Formula, Symmetry, Case, Theory, Enthalpy of solution from the pure element [eV]
Ru, P6_3/mmc, dilute Ge impurity, ML-DFT (r2SCAN), 0.22
Zr, P6_3/mmc, dilute La impurity, ML-DFT (r2SCAN), 0.73